Machine-learning estimates, not calculations

Formula & Functional & Remark & Ideal work of separation [J/m2] \\
\hline
defect chalcopyrite ZnAl2Se4(001) on a cubic GaP(100) substrate & ML-r2SCAN+rVV10 & - & 1.3 \\
tetragonal PtS(110) on a rhombohedral CaSnF6(11-20) substrate & ML-r2SCAN+rVV10 & - & 0.5 \\
α-W(100) on an orthorhombic CaBr2(010) substrate & ML-r2SCAN+rVV10 & this method failed a lab check: work of separation & 0.8 \\
NaCl-type LaBi(100) on a tetragonal CdZnTe2(100) [zincblende (110)] substrate & ML-r2SCAN+rVV10 & this method failed a lab check: work of separation & 0.5 \\